Surrogate-model predictions for possibly hypothetical materials (not calculations)

Crystal & Space group & System & Functional & Remark & Result \\
\hline
Sn$_{2}$Ag$_{6}$Sr & P4/mmm, No. 123 & (102)-oriented surface & ML-r²SCAN & - & r²SCAN ΔE$_{ads}$(F) -1.49 eV \\
RuAl$_{2}$Ba$_{3}$S$_{5}$O$_{3}$ & Pmm2, No. 25 & - & ML-r²SCAN & - & static dielectric constant κ 12.4 \\
SnSr electrode on a-HfO$_{2}$, interfacial oxygen 4.5 nm⁻² & - & - & ML-r²SCAN & a learned potential made the glass; this method failed a lab check & eWF 3.69 eV \\
MnNiSb2P2O10 & P2/m & - & ML-r²SCAN+U and HSE06 & - & static dielectric constant κ 12.1 \\
Ir(111) on Na2O(111) (antifluorite structure) & - & - & ML-r²SCAN+rVV10 with HSE06 band edges & - & Φ$_{Bn}$ 2.64 eV \\
PbHf$_{0.75}$Sn$_{0.25}$O$_{3}$/LaSc$_{0.75}$Lu$_{0.25}$O$_{3}$ heterostructure on a (001) KNbO$_{3}$ substrate & - & - & an ML model of a dielectric-dependent hybrid + spin-orbit coupling & this method failed a lab check & E$_{c}$(LaSc$_{0.75}$Lu$_{0.25}$O$_{3}$) - E$_{c}$(PbHf$_{0.75}$Sn$_{0.25}$O$_{3}$) 2.73 eV \\
zinc telluride & - & aluminum-on-zinc substitution, in the growth that favours it most & ML-r²SCAN+rVV10 with HSE06 band edges & further charges may be stable & midgap formation energy 0.32 eV \\
amorphous Zr$_{0.84}$Al$_{0.1}$La$_{0.06}$O$_{1.147}$N$_{0.515}$ & - & - & ML-r²SCAN+rVV10 & a learned potential made the glass & Young's modulus 142 GPa \\